At the ML-r²SCAN+rVV10 level, zinc orthotitanate (space group R-3) shows a formation energy of -2.4 eV per atom.

According to ML-DFT (r2SCAN), Dy2B4C (space group Immm) has a formation energy of -0.6 eV per atom.